Rough figures, taken from calculations and perturbed at random

- diamond, O on C's site next to O on C's site: approximate HSE06 binding energy with the Fermi level at mid-gap 4.52 eV
- α-quartz SiO2, C_Si-Na_i complex: approximate HSE06 (remark: the host may rearrange around C_Si–Na_i(-1); C_Si–Na_i can rearrange into a lower defect; the host may rearrange around Na_i(-1)) pair binding energy at total charge -1 1.24 eV